1. Nb2 Se6 Sr1 [P-31m, trigonal]: ML-r2SCAN+rVV10 effective mass of electrons 1.13 m_e
2. BaSb2O6(10-12) deposited on tetragonal GeO2(100): ML-r2SCAN+rVV10 with HSE06 band edges band offset VBM(BaSb2O6) − VBM(GeO2) -0.31 eV
3. amorphous Zr64Ti26La10 oxide: ML-r²SCAN (remark: a learned potential made the glass) zero-frequency dielectric constant 25.0
4. yttrium magnesium oxynitride glass (Mg/(Y+Mg) = 0.47, N/(N+O) = 0.39): ML-r²SCAN (remark: a learned potential made the glass) estimated band gap including tail states 2.33 eV